Within ML-r2SCAN meta-GGA, triclinic C10H26O6P2Sn (space group P-1, triclinic) (temperature: 300) is found to have an isotopically pure average lattice thermal conductivity at 300 K (r2SCAN, BTE) of 1.03 W/(m K).

rhombohedral Cs2Sb15O32 (space group R-3, rhombohedral) was studied in ML-r2SCAN meta-GGA, where its heat of formation equals -1.45 eV per atom.

the interface of Si0.65625Ge0.21875Sn0.125 with Si0.40625Ge0.5Sn0.09375 grown on Si0.75Ge0.25(001) was studied in ML-HSE06 with spin–orbit coupling (remark: this method failed a lab check), where its band offset CBM(Si0.40625Ge0.5Sn0.09375) − CBM(Si0.65625Ge0.21875Sn0.125) equals 0.10 eV.

The (021) surface of monoclinic CdLi4Ge2TeSe6 (space group Cc, monoclinic) (from the bulk band edges) was studied in ML-r2SCAN+rVV10, where its E_vac − E_VBM equals 5.97 eV.